Neither calculated nor measured, every value below is a machine-learned model's estimate of what the named method would find. Some random noise has been added.

Note on an interstitial Au atom at the interface between ScGe and Si(110) (remark: an idealized interface): bulk-to-interface segregation energy with ML-estimated r2SCAN is -3.4 eV.
For the Zr_i defect located at the Ge(001)/amorphous TiO2 boundary (remark: an idealized interface; a learned potential made the glass), ML-estimated r2SCAN gives the interfacial segregation energy as -6.4 eV.
System: the defect in germanium made by adding an extra Ni atom between lattice sites to a vacant site bordered by two Al in substitutional positions; functional: ML-estimated HSE06; trap binding energy (last interstitial only, all species neutral, positive if trapped): about 2.5 eV.
The ML-estimated r2SCAN bulk-to-interface segregation energy for the Sc_i defect in the interfacial region of Sc/Si(001) (remark: an idealized interface) is about -2.2 eV.
The short answer is that the ML-estimated r2SCAN+rVV10 work of separation (relaxed, with the impurity staying on whichever surface gives the lower energy) for Rh(111) bonded to MgF2(101) (rutile structure) with a sheet density of 8.9e14 C atoms per cm² in between (remark: this method failed a lab check: a work of adhesion's change between two substrates) is 0.5 J/m².
Within ML-estimated HSE06, the incremental interstitial binding energy for an extra B atom between lattice sites bound to a cluster of two N substituted next to a vacancy in germanium (remark: all defects neutral) comes to 3.5 eV.
Going by ML-estimated r2SCAN, the segregation energy (dopant energy at the best interface site minus that inside the semiconductor) for Na at an interstitial site at the interface between TaIr3 (relaxed from COD 1538001) and Si(110) (remark: an idealized interface) should be -1.7 eV.
The ML-estimated r2SCAN+rVV10 value of the work of separation (relaxed separated slabs minus the joined interface, per unit area, with the impurity on its preferred side) for the interface between Ag(111) and rock salt-type TaN(001) containing N at 8.5 atoms per nm² (remark: this method has passed no lab check, and failed one on pairs that react) is 1.2 J/m².
For an interstitial Ag atom in the interfacial region of HfOs/Si(110) (remark: an idealized interface), the segregation energy per dopant atom at the ML-estimated r2SCAN level of theory is -1.9 eV.
Note on a layer of In(101) on a substrate of B-type pentoxide-type Ta2O5(111) with Mn at a coverage of 1.30 ML sandwiched between them (remark: this method failed a lab check: a work of adhesion's change between two substrates): work of separation with ML-estimated r2SCAN+rVV10 is 0.95 J/m².
ML-estimated r2SCAN | Ag on Si(110) with substitutional Ga on the Si site at the interface (remark: an idealized interface) | energy of segregation (dopant at the optimal interface site minus dopant in the semiconductor) | -0.53 eV
Within ML-estimated r2SCAN, the bulk-to-interface segregation energy for one C atom in place of a host Si atom at the interface that SiGe(001) forms with La5Si3 (remark: an idealized interface) comes to -1.0 eV.
Entry for the Re_Te substitutional defect and a single H adatom side by side in monolayer MoTe2: ML-estimated HSE06 neutral binding energy (referenced to the two isolated neutral defects, positive if pairing is favoured) = 2.10 eV.
For the Cr(110)/TiO2(100) (rutile structure) stack with S at 12.3 atoms per nm² between the layers (remark: this method failed a lab check: a work of adhesion's change between two substrates), ML-estimated r2SCAN+rVV10 gives the impurity-modified work of separation as 0.3 J/m2.
